ZrNb2O4 in Pnnm; ML-r2SCAN; r2SCAN-calculated ε_inf: 11.1
trigonal Gd6Mg2FeRhS14 in P312, trigonal; ML-HSE06; ε_inf: 6.95
orthorhombic Gd3SiN4F in Pnma, orthorhombic; ML-HSE06; ε_inf: 5.72
orthorhombic Y3BO3N2 in Pmmm, orthorhombic; ML-PBE0; ε_inf: 4.02
Ba2PbPuO6 in Fm-3m; ML-r2SCAN; ε_inf: 5.56
monoclinic Sr3MoO6 in P21/c, monoclinic; ML-r2SCAN; ε_inf: 4.25
rhombohedral SrBa3PbO6 in R-3c, rhombohedral; ML-r2SCAN; ε_inf: 4.14
monoclinic C14H14N2O3 in C2/c, monoclinic; ML-r2SCAN; ε_inf: 2.95
orthorhombic niobium oxide phosphate in C2221, orthorhombic; ML-r2SCAN; r2SCAN-calculated ε_inf: 3.93
triclinic BaRh(SO4)2 in P-1, triclinic; ML-HSE06; ε_inf: 2.98
C10H16Li4Cl2O10 in P-1; ML-HSE06; ε_inf: 2.33
Te9As6S6N4 in R-3m; ML-r2SCAN; r2SCAN-calculated ε_inf: 15.2